| Compound | Symmetry | Case | Theory | Remark | Result |
|---|---|---|---|---|---|
| amorphous Hf2P2O9 on InAs | - | - | ML-r²SCAN with hybrid band edges | a learned potential made the glass; this method failed a lab check | electron barrier 4.57 eV |
| InSbS3 | Pnma | V on In's site | ML-r²SCAN+rVV10 with HSE06 band edges | further charges may be stable | transition level above valence band (+1/0) 0.67 eV |
| R-3m Sb (0001) contact to P-3m1 MgO2H2 (0001) | - | - | ML-r²SCAN+rVV10 with HSE06 band edges | this method failed a lab check | electron barrier 4.96 eV |
| Zn0.5625Cd0.4375Se/Al0.25Ga0.75As0.625Sb0.375 heterostructure on In0.125Al0.875As(001) | - | - | ML-HSE06 with spin–orbit coupling | this method failed a lab check | electron barrier from the first layer into the second 0.57 eV |